Machine-learning estimates, not calculations

* cubic YSe(100) on a tetragonal SnF4(001) substrate: estimated r²SCAN+rVV10 (remark: this method failed a lab check: work of separation) work of separation 4.44 J/m²
* N-terminated TaN(11−21) (ε-TaN structure) covered by Ca(001): estimated r²SCAN+rVV10 (remark: this method has passed no lab check, and failed one on pairs that react) work of separation 2.41 J/m²
* cubic Ir(100) on a rhombohedral InF3(10-14) substrate: estimated r²SCAN+rVV10 (remark: this method failed a lab check: work of separation) work of separation 1.36 J/m²
* hexagonal Mg(10-10) on a ZrSi2-type HfGe2(010) substrate: estimated r²SCAN+rVV10 work of separation 1.93 J/m²
* cubic Ca(100) on a tetragonal Ni3P(110) substrate: estimated r²SCAN+rVV10 work of separation 2.3 J/m²
* YPO4(100) (zircon structure) covered by Ca(001): estimated r²SCAN+rVV10 (remark: this method failed a lab check: a work of adhesion's change between two substrates) work of separation 0.97 J/m²
* hexagonal Ru(10-10) on a cubic CoSi2(111) substrate: estimated r²SCAN+rVV10 work of separation 4.35 J/m²
* α-Pt2Si(112) on a cubic SrTiO3(110) substrate: estimated r²SCAN+rVV10 (remark: this method failed a lab check: work of separation) work of separation 1.29 J/m²
* hexagonal CuS(0001) on a hexagonal Nb5N6(0001) substrate: estimated r²SCAN+rVV10 work of separation 2.67 J/m²
* rhombohedral RbErS2(0001) on a tetragonal BaS3(100) substrate: estimated r²SCAN+rVV10 work of separation 0.49 J/m²
* Pm-3m NbRh3(100) on Fd-3m TiW(111) [bcc (111)]: estimated r²SCAN+rVV10 work of separation 5.31 J/m²
* α2-Ti3Al(0001) on a rhombohedral InF3(0001) substrate: estimated r²SCAN+rVV10 (remark: this method failed a lab check: work of separation) work of separation 3.13 J/m²